Neural-network predictions for possibly hypothetical materials (not first-principles results).

Calculations on SLa2In2 in P4/mbm, No. 127 with ML-r²SCAN yield a free-carrier plasma frequency of 2.71 eV.